Q: What does ML-r2SCAN+rVV10 give for La5PdSe4 (I4/mmm)?
A: The reflectance at the local minimum of the reflection spectrum is 17.7 %.

Task: estimate the ML-r2SCAN result for Zn2Pd4Al3 (P-3m1).
Answer: reflectance at the local minimum of the reflection spectrum 30.3 %

Task: estimate the ML-r2SCAN result for V3Cr2 (I4/mmm).
Answer: reflectance at the local minimum of the reflection spectrum 53.1 %

Task: estimate the ML-r2SCAN result for RhP4 (P2_1/c).
Answer: reflectance at the local minimum of the reflection spectrum 34.7 %

Q: What does ML-r2SCAN give for Cd4Sn3 (I4/m)?
A: The reflectance at the local minimum of the reflection spectrum is 76.8 %.

Q: What does ML-r2SCAN give for Al2LiInPd4 (I-42m)?
A: The reflectance at the local minimum of the reflection spectrum is 27.4 %.

Task: estimate the ML-r2SCAN result for Ca6La9Zn5Cu10 (Pm).
Answer: reflectance at the local minimum of the reflection spectrum 47.5 %

Q: What does ML-r2SCAN give for La3Ir2O (C2/c)?
A: The reflectance at the local minimum of the reflection spectrum is 40.2 %.

Task: estimate the ML-r2SCAN result for Hf5Ru4Pd (P4/mmm).
Answer: reflectance at the local minimum of the reflection spectrum 41.0 %

Q: What does ML-r2SCAN give for SrCu4Bi (F-43m)?
A: The reflectance at the local minimum of the reflection spectrum is 52.5 %.

Task: estimate the ML-r2SCAN result for Ag5AlPb2 (I4/mcm).
Answer: reflectance at the local minimum of the reflection spectrum 66.7 %

Task: estimate the ML-r2SCAN result for La4Sb3P (Pmmm).
Answer: reflectance at the local minimum of the reflection spectrum 33.1 %

Task: estimate the ML-r2SCAN result for BaSr2Co9Sn4Ge2 (R3m).
Answer: reflectance at the local minimum of the reflection spectrum 40.0 %

Task: estimate the ML-r2SCAN result for Ba2Os4ZnPt3 (P-4m2).
Answer: reflectance at the local minimum of the reflection spectrum 49.6 %

Task: estimate the ML-r2SCAN result for NbPtAuZn (F-43m).
Answer: reflectance at the local minimum of the reflection spectrum 44.6 %

Q: What does ML-r2SCAN give for CaPr7Pt21Au3 (Fm-3m)?
A: The reflectance at the local minimum of the reflection spectrum is 51.5 %.